Estimated by a model fitted to DFT

## zircon-type ZrSiO4, defect pair of an Y-on-Zr substitution and a Cu interstitial
ML-estimated HSE results
association energy (energy released on pairing) for neutral defects: 5.96 eV

## β-Ga2O3 (space group No. 12), defect pair of a B-on-Ga substitution and a Si-on-Ga substitution
surrogate HSE results
association energy (energy released on pairing) for neutral defects: 0.07 eV

## beta-Si3N4 (space group No. 176), defect pair of a C-on-N substitution and a S-on-N substitution
ML-HSE results
association energy (energy released on pairing) for C_{N}^{1+} + S_{N}^{1+} -> (C_{N}–S_{N})^{2+}: -0.28 eV

## ordered Hf0.5Zr0.5O2 (space group No. 7), defect pair of a Li-on-Hf substitution and a W-on-Hf substitution, ordered alloy structure
ML-HSE results
association energy (energy released on pairing) for neutral defects: 4.63 eV

## zinc-blende BAs (space group No. 216), Ta hopping between interstitial positions, q=0
ML-estimated r²SCAN results
migration barrier: 2.01 eV

## argutite (GeO2), defect pair of a Cu-on-Ge substitution and a Fe interstitial
surrogate HSE results
association energy (energy released on pairing) for Cu_{Ge}^{3-} + Fe_{i}^{1+} -> (Cu_{Ge}–Fe_{i})^{2-}: 2.09 eV

## 4H-SiC, defect pair of a Nb-on-Si substitution and a Si vacancy
ML-predicted HSE results
association energy (energy released on pairing) for Fermi level in the middle of the gap: 1.28 eV

## corundum (Al2O3), defect pair of an As-on-O substitution and a Cu-on-Al substitution
estimated HSE results
association energy (energy released on pairing) for As_{O}^{1+} + Cu_{Al}^{1-} -> (As_{O}–Cu_{Al})^{0}: 2.03 eV

## C (space group No. 227), defect pair of a Ga substitutional and a Cr interstitial
ML-HSE results
remark: shallow levels aren't counted
charge-state transition level (1+/0) referenced to the VBM: 3.04 eV

## BN (space group No. 216), defect pair of an Al-on-B substitution and a La-on-B substitution
ML-predicted HSE results
association energy (energy released on pairing) for Al_{B}^{0} + La_{B}^{2+} -> (Al_{B}–La_{B})^{2+}: 0.34 eV

## Cu2O (space group No. 224), defect pair of a Ni interstitial and a vanadium interstitial
estimated HSE results
association energy (energy released on pairing) for Fermi level at the conduction band minimum: 0.49 eV

## monoclinic ZrO2 (space group No. 14), defect pair of a C-on-Zr substitution and a La-on-Zr substitution
ML-predicted HSE results
remark: shallow levels aren't counted
charge-state transition level (1-/3-) referenced to the VBM: 4.44 eV

## CuAu-I ordered InGaAs2 (space group P-4m2), Na on In's site next to interstitial K, an ordered alloy
estimated HSE results
association energy (energy released on pairing) for Na_{In}^{2-} + K_{i}^{1+} -> (Na_{In}–K_{i})^{1-}: 0.77 eV

## C-type Y2O3, defect pair of a Fe interstitial and interstitial O
ML-estimated HSE results
remark: shallow levels aren't counted
charge-state transition level (1+/0) referenced to the VBM: 1.93 eV

## bixbyite In2O3 (space group Ia-3), Al on In's site next to interstitial N
ML-predicted HSE results
association energy (energy released on pairing) for Al_{In}^{0} + N_{i}^{0} -> (Al_{In}–N_{i})^{0}: 0.55 eV

## fluorite-type NiSi2 (space group No. 225), diffusion of the Cu_{Si}-V_{Si} complex
ML-r²SCAN results
migration barrier: 1.76 eV